Machine-learning estimates, not calculations

Formula & Theory & Remark & Ideal work of separation [J m-2] \\
\hline
Co(10-11) [P6$_3$/mmc] on top of Nb$_3$Au(110) [Pm-3n] & ML-r2SCAN+rVV10 & - & 4.75 \\
Im-3m Li(110) on Fm-3m RaF2(111) & ML-r2SCAN+rVV10 & this method failed a lab check: work of separation & 0.52 \\